Machine-learning estimates, not calculations

crystal, symmetry, case, functional, remark, result
wurtzite AlN, P63mc, Ag on Al's site next to interstitial Fe, surrogate HSE06, shallow levels aren't counted, transition level below conduction band (-1/-2) 0.93 eV
m-HfO2, -, pair made of a Ca-for-Hf substitution and a Si-for-O substitution, ML-HSE06, shallow levels aren't counted, transition level below conduction band (+2/0) 2.53 eV
bixbyite In2O3, -, pair made of F at an interstitial site and interstitial O, ML-HSE06, shallow levels aren't counted, transition level below conduction band (0/-1) 1.08 eV
α-quartz GeO2, "P3121, no. 152", pair made of a P-for-Ge substitution and Cu at an interstitial site, surrogate HSE06, shallow levels aren't counted, transition level below conduction band (+2/0) 1.97 eV
baddeleyite (ZrO2), -, pair made of a Fe-for-Zr substitution and F at an interstitial site, surrogate HSE06, shallow levels aren't counted, transition level below conduction band (-1/-2) 3.34 eV
CuAu-I ordered InGaAs2, P-4m2, "Na on In's site next to Ni on In's site, an ordered alloy", surrogate HSE06, shallow levels aren't counted, transition level below conduction band (0/-1) 0.55 eV
quartz (SiO2), "P3221, no. 154", pair made of a Ca-for-Si substitution and interstitial Si, ML-predicted HSE06, shallow levels aren't counted, transition level below conduction band (+1/0) 4.21 eV
2H-MoS2, P63/mmc, F on S's site next to I on S's site, estimated HSE06, shallow levels aren't counted, transition level below conduction band (+1/0) 0.68 eV
hexagonal BN, -, pair made of a B-on-N antisite and a Re-for-B substitution, ML-HSE06, shallow levels aren't counted, transition level below conduction band (0/-1) 1.32 eV
cubic Sc2O3, "Ia-3, no. 206", pair made of a N-for-O substitution and a Se-for-O substitution, estimated HSE06, shallow levels aren't counted, transition level below conduction band (+6/+5) 5.21 eV